Estimates, from a fitted model

# ML-estimated T_m [K]; ML-estimated highest phonon frequency [cm⁻¹]; ML-estimated room-temperature thermal conductivity [W/m·K]; ML-estimated volume modulus [gigapascals]; ML-estimated formation enthalpy [eV atom⁻¹]
Sn$_2$Be (#139) = 773 341 38.0 58 0.04
K$_2$CdCl$_4$ = 818 248 1.17 19 -1.9
MgHg2Cl6 = 605 365 0.71 17 -1.2
MnRe$_2$ = 2414 210 23.3 310 0.00
AlIrV (#62) = 1866 377 10.7 210 -0.62
ordered Na$_{0.5}$K$_{0.5}$InSe$_2$ = 1049 225 1.19 27 -1.0
RbSn$_2$Cl$_5$ (#140) = 573 250 0.55 17 -1.4
Ta$_6$H$_4$O$_{17}$ = 1521 1998 3.23 130 -2.6
HfAlAu = 1805 314 13.7 150 -0.64
Rb$_5$In$_2$Au = 648 125 0.61 11 -0.19
MnLiSb = 1140 294 4.85 35 -0.43
Cl0.05I2.95P = 342 348 0.77 8 -0.14
Rb2Cd3SiRuO8 = 1306 898 1.74 76 -1.8